Estimated by a model fitted to DFT

Crystal & Functional & Remark & Ideal work of separation (W$_{sep}$) [J m-2] \\
\hline
Nb$_4$N$_5$(001)/RuSb$_2$(101) junction & estimated r2SCAN+rVV10 & this method failed a lab check: work of separation & 1.55 \\